Estimates for ideal, clean interfaces

Ir(100) [Fm-3m] on a NiS(02-21) [R3m] substrate by ML-estimated r²SCAN+rVV10 => work of separation 3.21 J/m2
WSi2(101) [I4/mmm] on a Ni3S2(10-11) [R32] substrate by ML-estimated r²SCAN+rVV10 => work of separation 1.91 J/m2
LaCu2(10-11) [P6/mmm] on a Ge2ON2(100) [Cmc21] substrate by ML-estimated r²SCAN+rVV10 (remark: this method failed a lab check: work of separation) => work of separation 3.41 J/m2
P63/mmc Co(0001) on R-3 SbI3(0001) by ML-estimated r²SCAN+rVV10 (remark: this method failed a lab check: work of separation) => work of separation 0.91 J/m2
Cu3Au(110) [Pm-3m] on a HfRu(110) [Pm-3m] substrate by ML-estimated r²SCAN+rVV10 => work of separation 3.75 J/m2
C2/m Pt3Si(10-1) on Pm-3m Rb3AuO(110) by ML-estimated r²SCAN+rVV10 (remark: this method failed a lab check: work of separation) => work of separation 2.33 J/m2
interface between Sb(0001) and molybdenum disilicide-structured MoSi2(110) by ML-estimated r²SCAN+rVV10 (remark: this method has passed no lab check, and failed one on pairs that react) => work of separation 1.29 J/m2
TiAl(101) [P4/mmm] on a WC(10-10) [P-6m2] substrate by ML-estimated r²SCAN+rVV10 => work of separation 4.68 J/m2
Tl(10-11) [P63/mmc] on a Mg(0001) [P63/mmc] substrate by ML-estimated r²SCAN+rVV10 => work of separation 1.05 J/m2
VNi3(001) [I4/mmm] on a BaSiF6(11-20) [R-3m] substrate by ML-estimated r²SCAN+rVV10 (remark: this method failed a lab check: work of separation) => work of separation 0.59 J/m2
MoTe2(001) [P21/m] on an ErSb(100) [Fm-3m] substrate by ML-estimated r²SCAN+rVV10 => work of separation 0.48 J/m2
Mg(0001) [P63/mmc] on a Rb3AuO(110) [Pm-3m] substrate by ML-estimated r²SCAN+rVV10 (remark: this method failed a lab check: work of separation) => work of separation 0.23 J/m2
TiRe(100) [Pm-3m] on a Si3Ge(112) [P-4m2] [diamond structure (110)] substrate by ML-estimated r²SCAN+rVV10 (remark: this method failed a lab check: work of separation) => work of separation 5.48 J/m2
NbSe2(0001) [P63/mmc] on an Au(110) [Fm-3m] substrate by ML-estimated r²SCAN+rVV10 => work of separation 1.24 J/m2
Cs(110) [Im-3m] on a Ho2O3(110) [Ia-3] substrate by ML-estimated r²SCAN+rVV10 (remark: this method failed a lab check: work of separation) => work of separation 0.77 J/m2
Ta2B(101) [I4/mcm] on a SnO2(100) [P42/mnm] substrate by ML-estimated r²SCAN+rVV10 (remark: this method failed a lab check: work of separation) => work of separation 3.61 J/m2
interface between Ir(001) and Al-ended 211 MAX-structured Ti2AlC(0001) by ML-estimated r²SCAN+rVV10 (remark: this method has passed no lab check, and failed one on pairs that react) => work of separation 5.83 J/m2
Rb2Se3(110) [Cmc21] on a PbTi3O7(001) [P21/m] substrate by ML-estimated r²SCAN+rVV10 => work of separation 0.72 J/m2
interface between Rh(001) and TiSi2(111) (C49 type) by ML-estimated r²SCAN+rVV10 (remark: this method has passed no lab check, and failed one on pairs that react) => work of separation 4.94 J/m2
I4/mmm NbGa3(101) on Fm-3m Li2Te(110) by ML-estimated r²SCAN+rVV10 (remark: this method failed a lab check: work of separation) => work of separation 0.88 J/m2
Mo5Si3(100) [I4/mcm] on a PtS(001) [P42/mmc] substrate by ML-estimated r²SCAN+rVV10 (remark: this method failed a lab check: work of separation) => work of separation 2.81 J/m2
Au(100) [Fm-3m] on a Li2CN2(100) [I4/mmm] substrate by ML-estimated r²SCAN+rVV10 (remark: this method failed a lab check: work of separation) => work of separation 0.62 J/m2
TaGe2(0001) [P6222] on a CsS(010) [Immm] substrate by ML-estimated r²SCAN+rVV10 (remark: this method failed a lab check: work of separation) => work of separation 0.99 J/m2
TbMg(100) [Pm-3m] on a ZrGe2(021) [Cmcm] substrate by ML-estimated r²SCAN+rVV10 => work of separation 2.67 J/m2
PaIr3(111) [Pm-3m] on an Au(100) [Fm-3m] substrate by ML-estimated r²SCAN+rVV10 => work of separation 3.21 J/m2
Sm(0001) [P63/mmc] on a NbAs(101) [I41md] substrate by ML-estimated r²SCAN+rVV10 => work of separation 3.21 J/m2
P63/mmc Re(10-11) on Pm-3m RbAu(110) by ML-estimated r²SCAN+rVV10 (remark: this method failed a lab check: work of separation) => work of separation 1.66 J/m2
LiPd(0001) [P-6m2] on a Zr2Si(101) [I4/mcm] substrate by ML-estimated r²SCAN+rVV10 => work of separation 3.49 J/m2
Ru4Si3(001) [Pnma] on a SrCaGe(001) [Pnma] substrate by ML-estimated r²SCAN+rVV10 (remark: this method failed a lab check: work of separation) => work of separation 2.05 J/m2
LaZn(110) [Pm-3m] on a PrPt2(111) [Fd-3m] substrate by ML-estimated r²SCAN+rVV10 => work of separation 2.66 J/m2
TiB2(0001) [P6/mmm] on a Ba2BiSbO6(0001) [R-3] substrate by ML-estimated r²SCAN+rVV10 (remark: this method failed a lab check: work of separation) => work of separation 2.24 J/m2
WSe2(0001) [P63/mmc] on an AgInSe2(110) [I-42d] substrate by ML-estimated r²SCAN+rVV10 => work of separation 0.24 J/m2